{"formula": "GaAlGe", "sg": "Fdd2", "xc": "ML-r²SCAN", "ρ·λ [×10⁻¹⁶ Ω m²]": 11.0}
{"formula": "Pb₂Mg₃Na₂", "sg": "P2₁/m", "xc": "ML-r²SCAN", "ρ·λ [×10⁻¹⁶ Ω m²]": 124}